Rough figures, taken from calculations and perturbed at random

approximate hybrid DFT (HSE06) run on monoclinic HfO2 (space group P2_1/c), vacancy–Ba complex (V_O–Ba_Hf) (remark: the host may rearrange around Ba_Hf–v_O(+2); a lower state of Ba_Hf–v_O(+2) may be missing) finished: E(0/2+) - E_VBM = 0.89 eV